A fitted model's guesses (not simulated directly)

| crystal | theory | unrelaxed work of separation [J/m²] |
|---|---|---|
| PdBi2/antimonene monolayer contact | ML-r2SCAN+rVV10 | 0.35 |
| monolayer GaSe on Zr(0001) | ML-r2SCAN+rVV10 | 4.58 |
| monolayer ZrS3 on PdBi2 | ML-r2SCAN+rVV10 | 0.36 |
| Ga(010)/BiOI monolayer contact | ML-r2SCAN+rVV10 | 0.26 |